Te6H9Cl3N2O5Sn in P-1 / ML-r2SCAN+rVV10 shifted to the HSE06 gap / direct absorption edge (α = 1 μm⁻¹) 3.6 eV
GdNbSICl3 in P-1, no. 2 / ML-r2SCAN shifted to the HSE06 gap / direct absorption edge (α = 1 μm⁻¹) 1.7 eV
Na4BaCl6 in Cmcm, no. 63 / ML-r2SCAN+rVV10 shifted to the HSE06 gap / direct absorption edge (α = 1 μm⁻¹) 6.6 eV
Se32H32CuAs2F10 in P-1, no. 2 / ML-r2SCAN+rVV10 shifted to the HSE06 gap / direct absorption edge (α = 1 μm⁻¹) 2.5 eV
SnTeS in P21/c, no. 14 / ML-r2SCAN+rVV10 shifted to the HSE06 gap / direct absorption edge (α = 1 μm⁻¹) 1.8 eV
C8H6P4O8 in P21/c, no. 14 / ML-r2SCAN+rVV10 shifted to the HSE06 gap / direct absorption edge (α = 1 μm⁻¹) 5.0 eV
Mn2HfTcO6 in R3 / ML-r2SCAN+U shifted to the HSE06 gap / direct absorption edge (α = 1 μm⁻¹) 3.0 eV
TiSeO3F2 in P21/m, no. 11 / ML-r2SCAN+rVV10 shifted to the HSE06 gap / direct absorption edge (α = 1 μm⁻¹) 4.5 eV
TmMgZnB7O14 in Ibam, no. 72 / ML-r2SCAN shifted to the HSE06 gap / direct absorption edge (α = 1 μm⁻¹) 7.5 eV
Se2H8ClBr5S in P-1, no. 2 / ML-r2SCAN+rVV10 shifted to the HSE06 gap / direct absorption edge (α = 1 μm⁻¹) 3.0 eV
Ga26H32La2O13 in C2, no. 5 / ML-r2SCAN+rVV10 shifted to the HSE06 gap / direct absorption edge (α = 1 μm⁻¹) 3.7 eV
CaBInO4 in P42/mnm, no. 136 / ML-r2SCAN shifted to the HSE06 gap / direct absorption edge (α = 1 μm⁻¹) 4.8 eV
GaScAs2 in P-4m2, no. 115 / ML-r2SCAN shifted to the HSE06 gap / direct absorption edge (α = 1 μm⁻¹) 1.8 eV
Cs2YBiS4 in P21/m, no. 11 / ML-r2SCAN+rVV10 shifted to the HSE06 gap / direct absorption edge (α = 1 μm⁻¹) 3.0 eV
Cs3Mo2O6F3 in P63/mmc / ML-r2SCAN shifted to the HSE06 gap / direct absorption edge (α = 1 μm⁻¹) 5.6 eV
C6H16BrN in P21, no. 4 / ML-r2SCAN+rVV10 shifted to the HSE06 gap / direct absorption edge (α = 1 μm⁻¹) 6.6 eV
C8H15ClN2S in P-1, no. 2 / ML-r2SCAN+rVV10 shifted to the HSE06 gap / direct absorption edge (α = 1 μm⁻¹) 4.7 eV
Sc3Au3Sb4 in I-43d, no. 220 / ML-r2SCAN shifted to the HSE06 gap / direct absorption edge (α = 1 μm⁻¹) 1.2 eV
K2CaCd2S4 in C2/m, no. 12 / ML-r2SCAN+rVV10 shifted to the HSE06 gap / direct absorption edge (α = 1 μm⁻¹) 3.0 eV
Li3Ba2EuBiSb2 in P222, no. 16 / ML-r2SCAN+rVV10 shifted to the HSE06 gap / direct absorption edge (α = 1 μm⁻¹) 1.2 eV
Fe12H10ClF3O4 in P-1, no. 2 / ML-r2SCAN+rVV10 shifted to the HSE06 gap / direct absorption edge (α = 1 μm⁻¹) 2.3 eV
SrCrF5 in P21/c, no. 14 / ML-r2SCAN+U shifted to the HSE06 gap / direct absorption edge (α = 1 μm⁻¹) 5.9 eV
PbH4BaN6O4 in P-1 / ML-r2SCAN+rVV10 shifted to the HSE06 gap / direct absorption edge (α = 1 μm⁻¹) 4.2 eV
MgPtO3 in Pnma, no. 62 / ML-r2SCAN shifted to the HSE06 gap / direct absorption edge (α = 1 μm⁻¹) 2.9 eV